Machine-learning estimates, not calculations

At the ML-HSE06 hybrid DFT level, B on Hf's site next to Be on Hf's site in monoclinic HfO2 (space group P21/c) (remark: shallow levels aren't counted) shows a transition level below conduction band (0/-1) of 4.4 eV.
According to ML-estimated HSE06 hybrid DFT, sulfur incorporated on the carbon sublattice next to chlorine incorporated on the silicon sublattice in 4H-silicon carbide (remark: shallow levels aren't counted) has a transition level below conduction band (-1/-2) of 0.01 eV.
At the surrogate HSE06 hybrid DFT level, C on Si's site next to Cd on Si's site in α-quartz SiO2 (space group P3221) (remark: shallow levels aren't counted) shows a transition level below conduction band (-1/-2) of 4.59 eV.
At the ML-HSE06 hybrid DFT level, a copper interstitial defect next to yttrium incorporated on the germanium sublattice in α-quartz germanium dioxide (remark: shallow levels aren't counted) shows a transition level below conduction band (+2/+1) of 4.79 eV.